Estimates for ideal, clean interfaces

FeNi3 (111) on CrSBr (001) by ML-estimated r2SCAN+rVV10 (remark: this method failed a lab check: work of separation) → interface separation energy 0.33 J m-2
TaC (100) on Hf (10-10) by ML-estimated r2SCAN+rVV10 → interface separation energy 4.13 J m-2
TiGa3 (112) on hexagonal BN (0001) by ML-estimated r2SCAN+rVV10 (remark: this method failed a lab check: work of separation) → interface separation energy 0.29 J m-2
Ag2F (01-11) on CsAu (110) by ML-estimated r2SCAN+rVV10 (remark: this method failed a lab check: work of separation) → interface separation energy 0.86 J m-2
CoS2 (100) on InN (10-10) by ML-estimated r2SCAN+rVV10 (remark: this method failed a lab check: work of separation) → interface separation energy 1.17 J m-2
Ni3Sn4 (100) on NiB (010) by ML-estimated r2SCAN+rVV10 → interface separation energy 2.76 J m-2
Im-3m Cs(111) on Fm-3m Au(110) by ML-estimated r2SCAN+rVV10 → interface separation energy 1.3 J m-2
Pm-3m MgAg(110) on P63/mmc BN(0001) by ML-estimated r2SCAN+rVV10 (remark: this method failed a lab check: work of separation) → interface separation energy 0.33 J m-2
DyH2 (111) on WC (10-11) by ML-estimated r2SCAN+rVV10 → interface separation energy 2.72 J m-2
V2B3 (010) on TbN (100) by ML-estimated r2SCAN+rVV10 (remark: this method failed a lab check: work of separation) → interface separation energy 2.58 J m-2
Zr3AlN (001) on Ti3Ge (101) by ML-estimated r2SCAN+rVV10 → interface separation energy 3.58 J m-2
F-43m ScNiBi(110) on I4/mmm Ca4P2O(001) by ML-estimated r2SCAN+rVV10 → interface separation energy 0.96 J m-2
HoRh (110) on GaF3 (0001) by ML-estimated r2SCAN+rVV10 (remark: this method failed a lab check: work of separation) → interface separation energy 2.82 J m-2
ThIr5 (11-21) on Mo5Si3 (110) by ML-estimated r2SCAN+rVV10 → interface separation energy 4.72 J m-2
HfH2 (112) on SnWO4 (010) by ML-estimated r2SCAN+rVV10 (remark: this method failed a lab check: work of separation) → interface separation energy 1.49 J m-2
TaO2 (100) on Sr3GeO (100) by ML-estimated r2SCAN+rVV10 (remark: this method failed a lab check: work of separation) → interface separation energy 1.16 J m-2